{"compound": "amorphous silicon aluminum yttrium oxide (Al/(Si+Al+Y) = 0.29, Y/(Si+Al+Y) = 0.23)", "method": "ML-r²SCAN", "remark": "a learned potential made the glass", "energy of formation (E_form) [eV atom⁻¹]": -3.19}
{"compound": "amorphous Se-Te-Ge-Ga (29 at.% Te, 27 at.% Ge and 7 at.% Ga, balance Se)", "method": "ML-r2SCAN+D3", "remark": "a learned potential made the glass", "energy of formation (E_form) [eV atom⁻¹]": -0.14}
{"compound": "amorphous Ga-Al-Sc-O (cation ratio Ga:Al:Sc = 78:12:10)", "method": "ML-r²SCAN", "remark": "a learned potential made the glass", "energy of formation (E_form) [eV atom⁻¹]": -2.48}
{"compound": "amorphous SiAlYON (27 at.% Si, 6.1 at.% Al, 4.9 at.% Y, 45.3 at.% O and 16.8 at.% N)", "method": "ML-r²SCAN", "remark": "a learned potential made the glass", "energy of formation (E_form) [eV atom⁻¹]": -2.48}
{"compound": "amorphous Al49Y28Sb23 oxide", "method": "ML-r²SCAN", "remark": "a learned potential made the glass", "energy of formation (E_form) [eV atom⁻¹]": -2.97}
{"compound": "amorphous Te-Ge-Ga (33 at.% Ge and 7 at.% Ga, balance Te)", "method": "ML-r2SCAN+D3", "remark": "a learned potential made the glass", "energy of formation (E_form) [eV atom⁻¹]": 0.01}
{"compound": "amorphous As18Si22Ge16S44", "method": "ML-r2SCAN+D3", "remark": "a learned potential made the glass", "energy of formation (E_form) [eV atom⁻¹]": -0.30}
{"compound": "amorphous Si57Al25Y18 oxynitride with 24% N", "method": "ML-r²SCAN", "remark": "a learned potential made the glass", "energy of formation (E_form) [eV atom⁻¹]": -2.62}
{"compound": "amorphous silicon yttrium aluminum oxide (Y/(Si+Y+Al) = 0.38, Al/(Si+Y+Al) = 0.17)", "method": "ML-r²SCAN", "remark": "a learned potential made the glass", "energy of formation (E_form) [eV atom⁻¹]": -3.30}
{"compound": "amorphous Al53La28Sb19 oxide", "method": "ML-r²SCAN", "remark": "a learned potential made the glass", "energy of formation (E_form) [eV atom⁻¹]": -3.04}
{"compound": "amorphous silicon aluminum yttrium oxide (Al/(Si+Al+Y) = 0.24, Y/(Si+Al+Y) = 0.15)", "method": "ML-r²SCAN", "remark": "a learned potential made the glass", "energy of formation (E_form) [eV atom⁻¹]": -3.09}
{"compound": "amorphous Se-Te-Sb-Ge (16 at.% Te, 11 at.% Sb and 2 at.% Ge, balance Se)", "method": "ML-r2SCAN+D3", "remark": "a learned potential made the glass", "energy of formation (E_form) [eV atom⁻¹]": 0.02}
{"compound": "amorphous magnesium aluminum silicon oxide (Al/(Mg+Al+Si) = 0.31, Si/(Mg+Al+Si) = 0.21)", "method": "ML-r²SCAN", "remark": "a learned potential made the glass", "energy of formation (E_form) [eV atom⁻¹]": -2.98}
{"compound": "amorphous GeAlYON (20.3 at.% Ge, 13.8 at.% Al, 4.2 at.% Y, 49.3 at.% O and 12.3 at.% N)", "method": "ML-r²SCAN", "remark": "a learned potential made the glass", "energy of formation (E_form) [eV atom⁻¹]": -2.27}
{"compound": "amorphous Si86Mg14 oxide", "method": "ML-r²SCAN", "remark": "a learned potential made the glass", "energy of formation (E_form) [eV atom⁻¹]": -2.90}
{"compound": "amorphous Si22Sb9S69", "method": "ML-r2SCAN+D3", "remark": "a learned potential made the glass", "energy of formation (E_form) [eV atom⁻¹]": -0.47}
{"compound": "amorphous Se-S-As-Ge (15 at.% S, 14 at.% As and 11 at.% Ge, balance Se)", "method": "ML-r2SCAN+D3", "remark": "a learned potential made the glass", "energy of formation (E_form) [eV atom⁻¹]": -0.05}
{"compound": "amorphous SiYLaON (21.6 at.% Si, 12.4 at.% Y, 6 at.% La, 38.4 at.% O and 21.6 at.% N)", "method": "ML-r²SCAN", "remark": "a learned potential made the glass", "energy of formation (E_form) [eV atom⁻¹]": -2.62}
{"compound": "amorphous Se-Si-Ga (20 at.% Si and 5 at.% Ga, balance Se)", "method": "ML-r2SCAN+D3", "remark": "a learned potential made the glass", "energy of formation (E_form) [eV atom⁻¹]": -0.28}
{"compound": "amorphous As-S-Se (40 at.% S and 7 at.% Se, balance As)", "method": "ML-r2SCAN+D3", "remark": "a learned potential made the glass", "energy of formation (E_form) [eV atom⁻¹]": -0.01}
{"compound": "amorphous titanium yttrium silicon oxide (Y/(Ti+Y+Si) = 0.26, Si/(Ti+Y+Si) = 0.21)", "method": "ML-r²SCAN", "remark": "a learned potential made the glass", "energy of formation (E_form) [eV atom⁻¹]": -3.17}
{"compound": "amorphous silicon yttrium tantalum oxide (Y/(Si+Y+Ta) = 0.28, Ta/(Si+Y+Ta) = 0.14)", "method": "ML-r²SCAN", "remark": "a learned potential made the glass", "energy of formation (E_form) [eV atom⁻¹]": -3.16}
{"compound": "amorphous Al56Mg33As11 oxide", "method": "ML-r²SCAN", "remark": "a learned potential made the glass", "energy of formation (E_form) [eV atom⁻¹]": -2.92}
{"compound": "amorphous Si20Ga6Se40Te34", "method": "ML-r2SCAN+D3", "remark": "a learned potential made the glass", "energy of formation (E_form) [eV atom⁻¹]": -0.20}